Rough figures, taken from calculations and perturbed at random

## zinc-blende BAs [F$\bar{4}$3m, No. 216], interstitial vanadium diffusion, net charge 0, unpaired electrons: 1
approximate HSE results
remark: If the spin changes on the way, to 3 unpaired electrons, the barrier in r2SCAN could be as low as 2.75 eV; If the spin changes on the way, to 3 unpaired electrons, the barrier in HSE06 could be as low as 2.60 eV
migration barrier (in all three dimensions): 3.12 eV